formula	theory	interface energy E_int [J m⁻²]
K/GaAs(100) stack	ML-r²SCAN	-0.28
ZrCu5/AlGaN2(000-1) stack	ML-r²SCAN	0.67
PdSi on c-BN(110)	ML-r²SCAN	3.60
ErH2/Si(100) stack, with F segregated at the interface	ML-r²SCAN	-0.55